Surrogate-model predictions

P-6m2 ZrTe(10-11) on P4/mbm Hf3Si2(100) was studied in surrogate r2SCAN+rVV10, where its work of separation equals 2.75 J/m². P63/mmc Zn(0001) on I41/a CaMoO4(112) was studied in surrogate r2SCAN+rVV10 (remark: this method failed a lab check: work of separation), where its work of separation equals 0.46 J/m². P6/mmm ScB2(10-11) on P63/mmc Nd(0001) was studied in surrogate r2SCAN+rVV10, where its work of separation equals 2.47 J/m². the NdB6(111)/VTc(100) interface was studied in surrogate r2SCAN+rVV10, where its work of separation equals 3.65 J/m². Within surrogate r2SCAN+rVV10, the HfW2(100)/Ti5Al2C3(0001) interface is found to have a work of separation of 4.32 J/m². Within surrogate r2SCAN+rVV10, the Pd(111)/PtGe(001) interface is found to have a work of separation of 3.32 J/m². the Ti3Se4(10-10)/Nd2O2Se(0001) interface was studied in surrogate r2SCAN+rVV10 (remark: this method failed a lab check: work of separation), where its work of separation equals 1.11 J/m². Within surrogate r2SCAN+rVV10, Pn-3m SiC2N4(110) on Cmce BaB2Se6(001) is found to have a work of separation of 0.21 J/m². Pm-3m FeRh(110) on P21/m TaSe3(001) was studied in surrogate r2SCAN+rVV10, where its work of separation equals 1.87 J/m². Within surrogate r2SCAN+rVV10, Pm-3m TbZn(111) on P-31c Ti3O(0001) is found to have a work of separation of 3.25 J/m². the Ru(10-11)/rhombohedral MoS2(0001) interface was studied in surrogate r2SCAN+rVV10 (remark: this method failed a lab check: work of separation), where its work of separation equals 1.71 J/m². Within surrogate r2SCAN+rVV10, the YSi(111)/MnPt(001) interface is found to have a work of separation of 3.02 J/m². Within surrogate r2SCAN+rVV10, the BiTi8O7(010)/cubic TaN(100) interface is found to have a work of separation of 2.17 J/m². P4/nmm CaHCl(001) on P-43m Cu3NbSe4(110) was studied in surrogate r2SCAN+rVV10, where its work of separation equals 0.34 J/m². Within surrogate r2SCAN+rVV10, the VTc(110)/Sb(0001) interface is found to have a work of separation of 1.91 J/m². Within surrogate r2SCAN+rVV10, P42/mnm IrO2(100) on P63mc ZnS(10-10) [4H polytype] (remark: this method failed a lab check: work of separation) is found to have a work of separation of 0.93 J/m². Fm-3m InTe(100) on P63/mmc Mg(0001) was studied in surrogate r2SCAN+rVV10, where its work of separation equals 0.93 J/m². Within surrogate r2SCAN+rVV10, Fddd TiSi2(111) on I-42d CuBS2(110) (remark: this method failed a lab check: work of separation) is found to have a work of separation of 0.91 J/m². Within surrogate r2SCAN+rVV10, the NbAs(101)/NdMg2(110) interface is found to have a work of separation of 2.61 J/m². the NiGe(001)/Hf3Te2(001) interface was studied in surrogate r2SCAN+rVV10, where its work of separation equals 0.67 J/m². Within surrogate r2SCAN+rVV10, Pm-3m BaNbO3(100) on Fm-3m InTe(100) is found to have a work of separation of 1.27 J/m². Within surrogate r2SCAN+rVV10, the TiGe2(111)/Ni3Sn4(100) interface is found to have a work of separation of 2.45 J/m². the AuSn(0001)/HfSi2(010) interface was studied in surrogate r2SCAN+rVV10, where its work of separation equals 2.99 J/m². Within surrogate r2SCAN+rVV10, Fddd TiGe2(010) on F-43m CdSe(111)A (remark: this method failed a lab check: work of separation) is found to have a work of separation of 1.1 J/m².